Estimates, from a fitted model

For each compound: ML-estimated forbidden gap [eV]; ML-estimated energy of formation [eV/at.]; ML-estimated temperature of fusion [K]; ML-estimated atomic volume Ω [Å³]; ML-estimated Debye temperature [K]
NdV2BrO9 is 2.77 -2.14 1067 14.62 330
CuHfN2 is 1.54 -0.96 1973 11.70 400
ZnCsAsO4 is 5.03 -1.88 1219 18.03 250
MoK3O4F is 4.66 -2.35 1059 18.22 270
Zn0.76Hg0.24Se is 1.49 -0.69 1436 23.9 230
CsF0.05I0.95 is 6.00 -1.84 875 47.0 120
InSnS is 0.75 -0.47 872 26.3 190
GaCs3S3 is 3.57 -1.37 1027 34.8 150
Ag2Zn7S7Se is 2.57 -0.82 1471 20.4 290
Nd6Be4O13 is 5.21 -3.53 1946 12.03 450
SrZr0.9999Bi0.0001O3 is 5.59 -3.67 2939 13.78 540
Na0.8Li1.2O is 5.50 -1.82 1362 10.22 700
Al0.13In0.87N is 1.40 -0.27 1700 14.67 410
AgPrBaTe2Se is 1.55 -1.55 1449 30.9 190
Li2SrSiS4 (I-42m) is 4.35 -1.60 1441 20.2 350
AgLi2P (C2/c) is 1.30 -0.54 1103 15.39 340
EuFeAgS3 is 1.27 -1.11 1261 21.1 230
Al0.94In0.06P is 2.47 -0.76 2125 20.8 500
SnS0.61O0.39PbSe is 0.87 -0.62 956 25.3 170
AlP0.1Sb0.9 is 1.61 -0.30 1274 27.9 300
Sr0.03Pb0.97Se is 0.27 -0.54 1345 28.9 170
KGeAsS4 is 2.44 -0.65 767 25.9 210
Bi0.81In1.19Te3 is 0.44 -0.29 855 32.7 160
CrMnNa3O8 is 1.45 -1.77 828 13.53 350